Calculated results with some random noise added

We ran approximate HSE06 on an oxygen atom at an interstitial site in 4H-SiC and found that its ε(0/-2) above the valence band maximum is 2.09 eV.